Approximate values: calculated results with some random noise added.

The short answer is that the approximate HSE06 metastable transition level below conduction band (+4/+3) for substitutional In on the Hf site complexed with substitutional S on the O site in monoclinic HfO2 (remark: a level of In_Hf–S_O may be missing) is 5.23 eV.
The approximate HSE06 result for the metastable transition level below conduction band (+2/+1) of substitutional P on the Si site complexed with substitutional P on the Si site in α-quartz O2Si (P3_221) is 3.32 eV.
Estimated metastable transition level below conduction band (0/-1) for Cl on O's site next to Si on Zr's site in monoclinic ZrO2 (P21/c) (approximate HSE06): -0.24 eV.
The approximate HSE06 result for the metastable transition level below conduction band (+2/+1) of substitutional Mg on the Al site complexed with an Al vacancy in rhombohedral AlLaO3 (R-3c) (remark: the host may rearrange around Mg_Al–v_Al(+2)) is about 4.5 eV.
Our approximate HSE06 estimate of the metastable transition level below conduction band (-1/-2) for B on Si's site next to a vacancy of O in HfSiO4 (I41/amd) is about 0.39 eV.
Q: What is the approximate HSE06 metastable transition level below conduction band (0/-1) for substitutional Cl on the O site complexed with substitutional F on the O site in α-Al2O3? A: about 0.28 eV.
System: a Ge vacancy complexed with the H interstitial in hexagonal GeO2 (remark: v_Ge–H_i(-3) may not be converged; v_Ge–H_i can rearrange into a lower defect); functional: approximate HSE06; metastable transition level below conduction band (-2/-3): 1.83 eV.
System: a vacancy of In next to interstitial F in bixbyite In2O3 (Ia-3) (remark: v_In–F_i(-2) can rearrange into a lower defect; the host may rearrange around v_In–F_i(-2); v_In–F_i can rearrange into a lower defect); functional: approximate HSE06; metastable transition level below conduction band (-1/-2): 0.9 eV.
Here the metastable transition level below conduction band (-2/-3) for substitutional Al on the Hf site complexed with substitutional Ca on the Hf site in monoclinic HfO2 (P2_1/c) is given by approximate HSE06 as about 3.90 eV.
The metastable transition level below conduction band (-1/-2) for substitutional Sc on the Si site complexed with the H interstitial in 4H-CSi, according to approximate HSE06, is 2.09 eV.
Approximate HSE06 metastable transition level below conduction band (+2/+1) for substitutional Re on the W site complexed with the H interstitial in tungstenite (S2W) (P6_3/mmc): 0.9 eV.
Within approximate HSE06, the metastable transition level below conduction band (-2/-3) for substitutional N on the O site complexed with a Sc vacancy in cubic O3Sc2 (Ia-3) comes to 2.95 eV.
The approximate HSE06 number for the metastable transition level below conduction band (+2/+1) of substitutional B on the C site complexed with substitutional Be on the Si site in 4H-CSi (remark: B_C–Be_Si(+2) can rearrange into a lower defect; B_C–Be_Si(+2) has rearranged away from the named sites; B_C–Be_Si can rearrange into a lower defect) is 2.07 eV.
Approximate HSE06 | substitutional Nb on the Hf site complexed with substitutional S on the O site in monoclinic HfO2 (remark: Nb_Hf–S_O(+7) may not be converged; a level of Nb_Hf–S_O may be missing) | metastable transition level below conduction band (+7/+6) | 4.18 eV
Using approximate HSE06, we find that the metastable transition level below conduction band (0/-1) for substitutional Ca on the Al site complexed with substitutional Li on the Al site in wurtzite AlN (P6_3mc) is about 4.35 eV.
The entry for substitutional Al on the Ga site complexed with substitutional N on the O site in GaInO4Zn (P2/m, ordered arrangement of the alloy atoms) (remark: Al_Ga–N_O(+4) has rearranged away from the named sites; Al_Ga–N_O(+4) may not be converged) records the approximate HSE06 metastable transition level below conduction band (+4/+3) as about 1.2 eV.
Q: What is the approximate HSE06 metastable transition level below conduction band (+2/+1) for substitutional Si on the Ga site complexed with an O vacancy in GaInO4Zn (P2/m, ordered arrangement of the alloy atoms)? A: about 0.43 eV.
System: substitutional C on the O site complexed with substitutional Ga on the Hf site in ordered Hf0.5Zr0.5O2 (Pc, ordered arrangement of the alloy atoms); functional: approximate HSE06; metastable transition level below conduction band (+3/+2): about 2.13 eV.
